Surrogate-model predictions

When the complex formed by a C interstitial defect and a Si vacancy in hafnon (HfSiO<sub>4</sub>) is calculated with surrogate DFT-HSE06 (remark: shallow levels aren't counted), the transition level above valence band (-1/-2) is 3.88 eV.
We ran ML-estimated DFT-HSE06 on a vacancy of Al next to interstitial Na in α-Al2O3 (R-3c) and found that its binding energy (positive if they attract) (v_Al(-2) + Na_i(+1) → v_Al–Na_i(-1)) is 2.57 eV.
We ran surrogate DFT-HSE06 on the complex formed by a Si dopant on a Hf site and a Cd dopant on a Hf site in m-HfO<sub>2</sub> (remark: shallow levels aren't counted) and found that its transition level below conduction band (-3/-4) is 0.22 eV.
We ran surrogate DFT-r2SCAN on Ta interstitial migration in bixbyite In<sub>2</sub>O<sub>3</sub> (Ia-3) (q = +4) and found that its migration barrier is 1.66 eV.
When the complex formed by a F interstitial defect and a Cd dopant on an In site in InP is calculated with ML-predicted DFT-HSE06, the binding energy (positive if they attract) (between neutral defects) is 0.88 eV.
When Te on F's site next to Y on Ca's site in CaF2 (Fm-3m) is calculated with estimated DFT-HSE06 (remark: shallow levels aren't counted), the transition level below conduction band (+1/0) is 5.72 eV.
We ran ML-predicted DFT-HSE06 on the complex formed by an O vacancy and a P dopant on a Mg site in MgO and found that its binding energy (positive if they attract) (Fermi level at the conduction band's bottom) is 1.12 eV.
When the complex formed by a Co interstitial defect and a N substitutional in diamond (C) is calculated with ML-DFT-HSE06, the binding energy (positive if they attract) (Fermi level at the valence band's top) is -1.23 eV.
When Ge interstitial migration in bixbyite Sc<sub>2</sub>O<sub>3</sub> (Ia-3) (q = -2) is calculated with ML-DFT-HSE06, the migration barrier is 1.48 eV.
When B interstitial migration in ordered crystalline InGaZnO<sub>4</sub> (P2/m) (q = -1) is calculated with ML-estimated DFT-r2SCAN, the migration barrier is 1.65 eV.
We ran ML-predicted DFT-r2SCAN on Ta interstitial migration in ordered ferroelectric Hf<sub>0.5</sub>Zr<sub>0.5</sub>O<sub>2</sub> (Pc) (q = +5) and found that its migration barrier is 2.54 eV.
When the complex formed by an O interstitial defect and an As vacancy in zinc-blende BAs is calculated with ML-estimated DFT-HSE06, the binding energy (positive if they attract) (v_As(+1) + O_i(0) → v_As–O_i(+1)) is 2.43 eV.
When the complex formed by a P dopant on an O site and a Li dopant on a Ge site in rutile GeO<sub>2</sub> is calculated with ML-estimated DFT-HSE06 (remark: shallow levels aren't counted), the transition level above valence band (+4/+2) is 1.35 eV.
When the complex formed by a Li dopant on a Si site and a Ga dopant on a Si site in alpha-quartz SiO<sub>2</sub> is calculated with surrogate DFT-HSE06, the binding energy (positive if they attract) (Ga_Si(-1) + Li_Si(+1) → Ga_Si–Li_Si(0)) is 2.02 eV.
When the complex formed by a N interstitial defect and an As dopant on a C site in 4H-SiC (P6<sub>3</sub>mc) is calculated with estimated DFT-HSE06, the binding energy (positive if they attract) (Fermi level at mid-gap) is -0.1 eV.
When the complex formed by a Zn dopant on a Ga site and a Ge dopant on a Ga site in monoclinic Ga<sub>2</sub>O<sub>3</sub> is calculated with estimated DFT-HSE06 (remark: shallow levels aren't counted), the transition level above valence band (+2/+1) is 0.33 eV.
We ran surrogate DFT-HSE06 on Ag on Ti's site next to a vacancy of Ti in tetragonal SrTiO3 (I4/mcm) (remark: shallow levels aren't counted) and found that its transition level above valence band (-5/-7) is 1.69 eV.
We ran ML-estimated DFT-HSE06 on the complex formed by an In substitutional and a Br substitutional in Si (remark: shallow levels aren't counted) and found that its transition level above valence band (+1/0) is 0.87 eV.
We ran surrogate DFT-r2SCAN on diffusion of S-site Se via S vacancies in zinc-blende ZnS (F-43m) (q = +2) and found that its migration barrier is 1.83 eV.
We ran estimated DFT-r2SCAN on Pd interstitial migration in rhombohedral YOF (R-3m) (q = +2) and found that its migration barrier is 2.01 eV.
When Ge on Ti's site next to Se on O's site in anatase TiO2 (I41/amd) is calculated with surrogate DFT-HSE06 (remark: shallow levels aren't counted), the transition level below conduction band (+2/0) is 1.76 eV.
When the complex formed by an In dopant on an Al site and a Cd dopant on an Al site in rhombohedral LaAlO<sub>3</sub> (R-3c) is calculated with ML-estimated DFT-HSE06, the binding energy (positive if they attract) (Cd_Al(+1) + In_Al(0) → Cd_Al–In_Al(+1)) is 0.12 eV.
We ran estimated DFT-HSE06 on Ga on Y's site next to interstitial K in cubic Y2O3 (Ia-3) (remark: shallow levels aren't counted) and found that its transition level above valence band (+1/-1) is 4.69 eV.
When P on Sn's site next to a vacancy of O in α-SnO (P4/nmm) is calculated with estimated DFT-HSE06, the binding energy (positive if they attract) (between neutral defects) is 0.54 eV.